Rough figures, taken from calculations and perturbed at random

* C (Fd-3m), tin migration by the interstitial mechanism, diamond-cubic, charge +2: approximate r2SCAN (remark: r2SCAN's barrier changed by -0.55 eV from the smaller supercell to the larger, so it may not be converged in the cell's size; In r2SCAN a form with the displaced host atom further from the guest, or the host further rearranged, lies up to 0.5 eV below the lowest compact form) rate-limiting migration barrier (in all three dimensions) 4.19 eV
* ZnO, interstitial S atoms [+2], wurtzite: approximate HSE06 long-range migration barrier (within the (0 0 1) plane) 1.27 eV
* HfO2 (P21/c), Ni_int, q = 0, monoclinic: approximate HSE06 migration barrier (within the (1 0 0) plane) 1.97 eV
* zinc-blende AlAs, mobile interstitial N, q = -1: approximate r2SCAN migration barrier (in all three dimensions) 0.94 eV
* ZnS (F-43m), Ag migration by the interstitial mechanism, zinc-blende, charge +1: approximate HSE06 long-range migration barrier (in all three dimensions) 0.19 eV
* GaN (P63mc), Fe migration by the vacancy mechanism, wurtzite, on Ga's site, paired with a vacancy of Ga, charge -3, unpaired electrons: 5: approximate HSE06 diffusion barrier (within the (0 0 1) plane) 2 eV
* bcc Mo, In_Mo-V_Mo pair: approximate r2SCAN activation energy for migration (in all three dimensions) 1.3 eV
* SiGe (F-43m), Zn interstitial in charge state 0, ordered zinc-blende: approximate r2SCAN kinetic barrier to long-range diffusion (in all three dimensions) 1.25 eV